ML estimates for possibly hypothetical materials (not first-principles results).

ordered CaGe0.5Si0.5 in P2_1/m by ML-r2SCAN → absorptive part of the interband relative permittivity at 1.5 eV 5.70